Machine-learning estimates, not calculations

estimated r²SCAN+rVV10 run on Pm-3n Nb3Pt(110) on P63/mmc Cr2AlC(0001) finished: work of separation W_sep = 4.8 J/m2
estimated r²SCAN+rVV10 run on I41md NbAs(001) on R-3m NaInS2(10-14) (remark: this method failed a lab check: work of separation) finished: work of separation W_sep = 2.2 J/m2
estimated r²SCAN+rVV10 run on I-42d AgGaTe2(110) on R-3m TlBiS2(10-14) finished: work of separation W_sep = 0.5 J/m2
estimated r²SCAN+rVV10 run on Pm-3m SrHg(110) on Fm-3m Co(110) finished: work of separation W_sep = 2.2 J/m2
estimated r²SCAN+rVV10 run on P63/mmc Ta4AlC3(0001) on P63/mmc K3Bi(10-10) (remark: this method failed a lab check: work of separation) finished: work of separation W_sep = 1.1 J/m2
estimated r²SCAN+rVV10 run on Pm-3n Mo3Ge(100) on R-3 BaSnF6(10-10) (remark: this method failed a lab check: work of separation) finished: work of separation W_sep = 0.7 J/m2
estimated r²SCAN+rVV10 run on NiAl(110) in contact with TaN-terminated TaN(0001) (ε-TaN type) (remark: this method has passed no lab check, and failed one on pairs that react) finished: work of separation W_sep = 2.2 J/m2
estimated r²SCAN+rVV10 run on Pmmn Ag3Sn(001) on I41/amd HfSiO4(110) (remark: this method failed a lab check: work of separation) finished: work of separation W_sep = 0.4 J/m2
estimated r²SCAN+rVV10 run on cubic Ir(100) on an orthorhombic BaPd(010) substrate finished: work of separation W_sep = 2.6 J/m2
estimated r²SCAN+rVV10 run on orthorhombic Fe₃Al₂Si₄(010) on a cubic AlAs(110) substrate (remark: this method failed a lab check: work of separation) finished: work of separation W_sep = 1.9 J/m2
estimated r²SCAN+rVV10 run on C49 ZrSi₂(010) on a cubic NaF(100) substrate (remark: this method failed a lab check: work of separation) finished: work of separation W_sep = 0.6 J/m2
estimated r²SCAN+rVV10 run on hexagonal Li₃As(0001) on a tetragonal Rb₂CaH₄(001) substrate finished: work of separation W_sep = 0.4 J/m2
estimated r²SCAN+rVV10 run on Pnma PdGe(101) on C2/m TaAs2(20-1) finished: work of separation W_sep = 1.9 J/m2
estimated r²SCAN+rVV10 run on hexagonal Ti(0001) on a hexagonal Ru₇B₃(0001) substrate finished: work of separation W_sep = 6.4 J/m2
estimated r²SCAN+rVV10 run on tetragonal TaAs(001) on a bcc V(110) substrate finished: work of separation W_sep = 5 J/m2
estimated r²SCAN+rVV10 run on orthorhombic Ag₃Sn(001) on a MAX-phase Ti₂AlN(101̄0) substrate finished: work of separation W_sep = 2 J/m2
estimated r²SCAN+rVV10 run on cubic LiZn(111) on a rhombohedral CdCl₂(0001) substrate (remark: this method failed a lab check: work of separation) finished: work of separation W_sep = 0.4 J/m2
estimated r²SCAN+rVV10 run on orthorhombic CoGe₂(110) on a cubic CdSe(110) substrate (remark: this method failed a lab check: work of separation) finished: work of separation W_sep = 1.2 J/m2
estimated r²SCAN+rVV10 run on CsCl-type SmRh(111) on a γ′-Cu₃Al(001) substrate finished: work of separation W_sep = 3.3 J/m2
estimated r²SCAN+rVV10 run on Fm-3m LaMg3(110) on P6/mmm ZrB2(10-11) finished: work of separation W_sep = 2.5 J/m2
estimated r²SCAN+rVV10 run on P42/mnm ZnSb2O6(100) on Fm-3m NaF(100) finished: work of separation W_sep = 0.3 J/m2
estimated r²SCAN+rVV10 run on P-3m1 Ag2F(01-11) on P42/ncm AuBr(001) (remark: this method failed a lab check: work of separation) finished: work of separation W_sep = 0.4 J/m2
estimated r²SCAN+rVV10 run on Fm-3m LaSe(100) on Pa-3 PdSb2(100) finished: work of separation W_sep = 1.6 J/m2
estimated r²SCAN+rVV10 run on V(110) in contact with BN(0001) (layered boron nitride type) (remark: this method failed its lab check) finished: work of separation W_sep = 1.1 J/m2
estimated r²SCAN+rVV10 run on δ-Ni₂Si(001) on an orthorhombic TiSi(110) substrate finished: work of separation W_sep = 3.9 J/m2
estimated r²SCAN+rVV10 run on TiSi₂(001) [Fddd] on a hexagonal NbSe₂(0001) substrate finished: work of separation W_sep = 1.2 J/m2
estimated r²SCAN+rVV10 run on hexagonal Pt₂Ge(112̄1) on an α-Al(111) substrate finished: work of separation W_sep = 3.4 J/m2
estimated r²SCAN+rVV10 run on tetragonal FePt(100) on a hexagonal PtSn(101̄1) substrate finished: work of separation W_sep = 3.1 J/m2
estimated r²SCAN+rVV10 run on orthorhombic MoP₂(010) on a rhombohedral IrF₃(101̄1) substrate (remark: this method failed a lab check: work of separation) finished: work of separation W_sep = 1.7 J/m2
estimated r²SCAN+rVV10 run on cubic TiRu(100) on a TiO₂(101) [P4₂/mnm] substrate (remark: this method failed a lab check: work of separation) finished: work of separation W_sep = 3.3 J/m2
estimated r²SCAN+rVV10 run on Pm-3m VRh3(111) on Fd-3m ScNi2(111) finished: work of separation W_sep = 4.6 J/m2
estimated r²SCAN+rVV10 run on L12 ScRh₃(100) on a monoclinic Ga₂Se₃(010) substrate (remark: this method failed a lab check: work of separation) finished: work of separation W_sep = 2.5 J/m2